These calculated values have been blurred a little, so none is exact.

This section concerns the AlAs1−xPx (x = 0.375)/InxAl1−xP (x = 0.4375) heterojunction, (001) orientation, at the in-plane lattice constant of GaAs, whose conduction band discontinuity ΔE_c (positive if higher in In0.4375Al0.5625P) in approximate HSE06+SOC is about 0.1 eV.
In this work, the E_F − E_v at the interface for Y5Si3 on N-terminated diamond(110) (remark: this method failed its lab check) at the approximate r²SCAN with HSE06 band edges level is 2.7 eV.
Approximate r²SCAN+rVV10 with HSE06 band edges E_F − E_v at the interface for a film of hexagonal AuSn(0001) on hexagonal BN(0001) (remark: this method failed a lab check: a barrier's change between two metals on one substrate): about 2.70 eV.
For reference, the approximate DFT (r2SCAN) bulk-to-interface segregation energy ΔE_seg (GaSb bulk reference) for Mg in place of Ga at the interface of InAs on GaSb(001) (1.33×10¹⁴ per cm²) is about -0.1 eV.
System: the Si/amorphous Hf0.50Si0.50 interface (sample 3) with B in place of Si at site 2 of layer 1 (neighboring atoms: 3 Hf and 3 Si); functional: approximate r²SCAN (VASP, unrelaxed, spin orbit: False); ΔΦ_Bn: about 0.03 eV.
